{"formula": "cubic SrHg (100)/tetragonal CdGeAs2 (110) Schottky contact", "xc": "ML-r²SCAN+rVV10 with HSE06 band edges", "remark": "this method failed a lab check", "n-SBH [eV]": -0.10}
{"formula": "hexagonal LaCu2 (10-11)/monoclinic La2Si2O7 (011) Schottky contact", "xc": "ML-r²SCAN+rVV10 with HSE06 band edges", "remark": "this method failed a lab check", "n-SBH [eV]": 2.29}
{"formula": "CsCl-type TmTl (100)/cubic BaSnO3 (100) Schottky contact, lattice match 3", "xc": "ML-r²SCAN+rVV10 with HSE06 band edges", "remark": "this method failed a lab check; 4f levels left out", "n-SBH [eV]": -0.94}
{"formula": "P63/mmc Zr(0001) on F-43m GaP(111)B", "xc": "ML-r²SCAN+rVV10 with HSE06 band edges", "remark": "this method failed a lab check", "n-SBH [eV]": 1.31}